Estimates for ideal, clean interfaces

crystal	theory	remark	work of separation [J/m²]
rhombohedral La4Ti3O12 (10-14) with a rhombohedral LiCoO2 (10-14) overlayer	surrogate r²SCAN+rVV10	-	0.97
B2 TbMg (111) with a hexagonal Co (10-10) overlayer	surrogate r²SCAN+rVV10	-	3.15
P4/mmm MnIr(110) on Pm-3m BaZrO3(100)	surrogate r²SCAN+rVV10	this method failed a lab check: work of separation	1.64
cubic CdS (110) with a monoclinic InTaO4 (110) overlayer	surrogate r²SCAN+rVV10	-	0.52
monoclinic CuAl (001) with a cubic LaMg (100) overlayer	surrogate r²SCAN+rVV10	-	2.73
P63/mmc Cr2AlC(0001) on Pm-3m YB6(111)	surrogate r²SCAN+rVV10	-	4.5
orthorhombic ScAlN2 (100) [wurtzite (11-20)] with an α-BiNbO4 (100) overlayer	surrogate r²SCAN+rVV10	-	2.5
monoclinic Pb2O3 (100) with a fluorite CaF2 (110) overlayer	surrogate r²SCAN+rVV10	-	1.06
tetragonal GeO2 (110) with a bcc Cr (110) overlayer	surrogate r²SCAN+rVV10	this method failed a lab check: work of separation	2.54
Pmmn Cu3Al(001) on P41212 SiO2(101)	surrogate r²SCAN+rVV10	this method failed a lab check: work of separation	2.1
monoclinic HfTe3 (001) with a cubic BaNbO3 (100) overlayer	surrogate r²SCAN+rVV10	-	1.3
TaN (11-20) [P-6m2] with a cubic Ca (100) overlayer	surrogate r²SCAN+rVV10	-	2.24
TiAl(101) on HfSiO4(100) (zircon structure)	surrogate r²SCAN+rVV10	this method failed a lab check: a work of adhesion's change between two substrates	1.24
P63/mmc Ti3Al(0001) on Pm-3m FeCo(110)	surrogate r²SCAN+rVV10	-	4.91
rhombohedral CrGeTe3 (0001) with a cubic C (111) overlayer	surrogate r²SCAN+rVV10	-	1.92
tetragonal BaSe3 (100) with a tetragonal Ta2Ni (110) overlayer	surrogate r²SCAN+rVV10	this method failed a lab check: work of separation	3.53